Please note that all values here are machine-learned estimates of the indicated method's results, not actual calculations or measurements. Some random noise has been added.

For a system consisting of the W interstitial at the boundary between Si (100) and a film of a-Al$_{0.6}$Si$_{0.4}$O$_{1.7}$ (remark: an idealized interface; a learned potential made the glass), the ML-estimated r²SCAN interfacial segregation energy is about 0.3 eV.
For Sn substituting for Si where Tm meets SiGe (100) (remark: an idealized interface), the ML-estimated r²SCAN minimum segregation energy (interface minus semiconductor interior, at the most favourable site) is about -0.4 eV.
ML-estimated r²SCAN | Ga occupying one Si site where RhSi (FeSi type) meets SiGe (100) (remark: an idealized interface) | dopant segregation energy | -0.57 eV
ML-estimated r²SCAN predicts the minimum segregation energy (interface minus semiconductor interior, at the most favourable site) for Hf at an interstitial site in the interfacial region of IrGe/Si (111) (remark: an idealized interface) to be -3.7 eV.
The predicted segregation energy (negative when the best interface site is more stable than a site inside the semiconductor) for an extra Mn atom between lattice sites at the buried interface of AuSn-covered Si (110) (remark: an idealized interface), using ML-estimated r²SCAN, is about -1.4 eV.
Here the dopant segregation energy for Bi occupying one Si site at the interface of SiGe (100) with an overlayer of HfSi$_{2}$ (remark: an idealized interface) is given by ML-estimated r²SCAN as -1.14 eV.
Modelling an interstitial W atom at the interface that Si (110) forms with EuSi$_{2}$ (ThSi2 type) (remark: an idealized interface) with ML-estimated r²SCAN, one finds that the interface segregation energy (referenced to the dopant inside the semiconductor, negative if the best interface site attracts it) is -3.1 eV.
The ML-estimated r²SCAN result for the segregation energy (best interface site versus semiconductor bulk, negative values favour pile-up) of Nb at an interstitial site where Pb meets Si (111) (remark: an idealized interface) is -1.6 eV.
Within ML-estimated r²SCAN, the dopant segregation energy (best interface site relative to the semiconductor interior, negative if the interface is preferred) for V$_{5}$Si$_{3}$ (relaxed from COD 1539602) on SiGe (110) with Te on a host lattice site at the interface (remark: an idealized interface) comes to about -2.06 eV.
We consider the S-on-Ge substitution at the plane of contact between Mo and Ge (110) (remark: an idealized interface), for which the ML-estimated r²SCAN minimum segregation energy (interface minus semiconductor interior, at the most favourable site) is -3.0 eV.
System: Pt$_{2}$Ge on Si (100) with one Pd atom in an interstitial position at the interface (remark: an idealized interface); functional: ML-estimated r²SCAN; segregation energy (minimum dopant energy over interface sites minus its energy within the semiconductor): -1.5 eV.
For Mg occupying one Si site at the plane of contact between Ni$_{2}$Ga$_{3}$ and Si (100) (remark: an idealized interface), the bulk-to-interface transfer energy (dopant energy at the best interface site minus that in the semiconductor) at the ML-estimated r²SCAN level of theory is -1.8 eV.
This section concerns the Ag interstitial at an interface site in the Au/Ge (110) stack (remark: an idealized interface), whose interfacial segregation energy in ML-estimated r²SCAN is -1.6 eV.
The ML-estimated r²SCAN number for the dopant segregation energy of a substitutional Mg atom at the junction of VPd$_{3}$ and SiGe (100) (remark: an idealized interface) is about -2.6 eV.
Going by ML-estimated r²SCAN, the segregation energy (final minus initial energy as the dopant leaves the semiconductor interior for the best interface site) for the a-Hf$_{0.5}$Zr$_{0.5}$O$_{1.45}$N$_{0.36}$/Si (100) interface with a single Ti interstitial (remark: an idealized interface; a learned potential made the glass) should be -2.4 eV.
In ML-estimated r²SCAN, the solute segregation energy (energy with the dopant at its preferred interface site less that with it in the semiconductor) associated with a single Pt interstitial at the boundary between Si (111) and a film of Fe$_{3}$Si (remark: an idealized interface) is about -2.43 eV.
With ML-estimated r²SCAN, the segregation energy (final minus initial energy as the dopant leaves the semiconductor interior for the best interface site) for one B atom in an interstitial position at the PtSi (MnP type)/Ge (110) interface (remark: an idealized interface) is about -2.37 eV.
Note on one Bi atom in place of a host Si atom sitting between the La$_{3}$In film and the SiGe (110) surface (remark: an idealized interface): segregation energy per atom (most stable interface position minus a position inside the semiconductor) with ML-estimated r²SCAN is -1.65 eV.
